Output of a DFT surrogate for possibly hypothetical materials.

We ran ML-r²SCAN on NpBaNa2F8 (I-4m2, no. 119) (remark: without LO-TO splitting) and found that its highest phonon wavenumber at q = 0 (without LO–TO splitting) is 468 cm⁻¹. We ran ML-r²SCAN+rVV10 on amorphous Si85Ca8Y7 oxide (remark: a learned potential made the glass) and found that its Young's modulus is 67 GPa. When FeLaSr3O6 (R-3c, no. 167) is calculated with ML-r²SCAN+U (remark: without LO-TO splitting), the highest phonon wavenumber at q = 0 (without LO–TO splitting) is 564 cm⁻¹. When the TiIr3/Ga2AsP(001) metal-semiconductor junction is calculated with ML-r²SCAN with HSE06 band edges (remark: this method failed a lab check), the Schottky barrier Φn is 0.95 eV. We ran ML-r²SCAN+rVV10 on ordered CdTe0.8Se0.2 (R3m, no. 160) and found that its mh* is 0.63 mₑ. When Mg3YN3 (C2, no. 5) is calculated with ML-r²SCAN, the electronic dielectric constant is 5.86. When Y0.5Bi0.5ScO3/K0.5Ag0.5NbO3 on PbSnSe3(001) is calculated with an ML model of a dielectric-dependent hybrid with spin–orbit coupling (remark: this method failed a lab check), the band offset VBM(first layer) − VBM(second layer) is 0.44 eV. We ran ML-r²SCAN+U on the (12-32) surface of CoZrO3 (R-3c) and found that its γ_surf is 1.29 J/m2. When In2Li2Na4Cl3F9 (P-1, no. 2) is calculated with ML-r²SCAN+U, the mh* is 8.2 mₑ. We ran an ML model of a learned potential on amorphous S50La28Y22 oxynitride with 36% N and found that its mass density ρm is 4.77 g/cm3. When Zn2AuTi (P4/mmm, no. 123) is calculated with ML-r²SCAN, quasi-harmonic to first order, the direction-averaged linear expansion coefficient αL(300 K) computed with the r2SCAN functional is 14.6 ×10⁻⁶ K⁻¹. We ran ML-HSE06 on Ti2NiBaO6 (Amm2, no. 38) and found that its electronic dielectric constant is 4.51. We ran ML-r²SCAN on a Sc3Os gate electrode on ZrO2 (remark: a learned potential made the glass) and found that its work of adhesion Wad for rigid separation is 4.25 J/m2. When La5Ge3N (I4/mcm) is calculated with ML-r²SCAN, the mean linear CTE at 300 K is 12.0 ×10⁻⁶ K⁻¹. When the (10-14) surface plane of Sn2PdCs6 (R-3m, no. 166) is calculated with ML-RPBE, the RPBE ΔE_ads(*H) is -0.13 eV. When 31.4B2O3-20.3La2O3-17.8Y2O3-30.5SiO2 glass (mol%) is calculated with ML-r²SCAN with HSE06's shift (remark: a learned potential made the glass; this method failed a lab check), the predicted optical band gap Eg from the Tauc plot is 6.31 eV. When Ga0.75In0.25As/Hg0.125Zn0.5Cd0.375S (substrate: Ge(110)) is calculated with ML-HSE06 with spin–orbit coupling (remark: this method failed a lab check), the band offset VBM(first layer) − VBM(second layer) is 1.49 eV. When the (11-21) surface plane of CaPt2 (P-62m, no. 189) is calculated with ML-RPBE, the RPBE ΔE_ads(*C) is 2.13 eV. When Fm-3m NaCl(100) on I4/mmm Ba2SnO4(001) is calculated with ML-r²SCAN+rVV10 with HSE06 band edges, the band offset VBM(film) − VBM(substrate) is -1.34 eV. We ran an ML model of a learned potential on Si0.66Ta0.22Al0.12O1.491N0.373 glass and found that its mass density ρm is 3.67 g/cm3. When bilayer Ta2PdO6 is calculated with ML-r²SCAN+rVV10 (remark: this method failed a lab check), the interlayer separation energy is 0.447 J/m2. We ran an ML model of the study of a defect (r²SCAN+rVV10, against HSE06's band edges) on a silver interstitial in ordered Mg0.25Hg0.25Zn0.5Se (I-42m, no. 121) (remark: further charges may be stable) and found that its defect formation energy at mid-gap under the most favorable growth conditions is 1.02 eV. We ran ML-r²SCAN on ordered CsAcTa1.5Nb0.5O7 (P-1, no. 2) and found that its predicted bandgap energy is 3.27 eV. We ran ML-r²SCAN on IrSn8Ni3Li4 (Fm-3m, no. 225) and found that its bare plasma frequency ωpl is 4.02 eV. We ran ML-DD-r²SCANH on Mn7Be4GaSi12 (P-421m) and found that its predicted bandgap energy is 0.79 eV. We ran ML-r²SCAN on Zr2P (P-62m, no. 189) and found that its E_f is -1.15 eV/atom. We ran ML-RPBE on the (0001) surface of YU2Ni9 (R-3m) and found that its adsorption energy of OH calculated with the RPBE functional is -1.21 eV. We ran ML-r²SCAN on Ni3Mn10ZrAs7 (Pnma, no. 62) and found that its bare plasma frequency ωpl is 1.45 eV. When ThGe2O6 (C2/c, no. 15) is calculated with ML-r²SCAN, the isotope-pure κph at T = 300 K, averaged over directions (BTE, r2SCAN) is 3.6 W m⁻¹ K⁻¹. We ran ML-r²SCAN on Pt16Cu15Fe16Zn5 (C222, no. 21) and found that its bare plasma frequency ωpl is 4.23 eV. We ran ML-r²SCAN on MoLaSbO6 (P-421m, no. 113) (at 300 K) and found that its lattice thermal conductivity κ_pure of isotopically pure material is 1.47 W m⁻¹ K⁻¹. We ran ML-r²SCAN on BiSnRb (C2221, no. 20) and found that its isotope-pure κph at T = 300 K, averaged over directions (BTE, r2SCAN) is 0.298 W m⁻¹ K⁻¹.